Estimated by a model fitted to DFT

{"compound": "Fm-3m VN(100) on Pm-3m Ti3InN(110)", "method": "ML-predicted r2SCAN+rVV10", "work of separation per unit area [J/m2]": 3.87}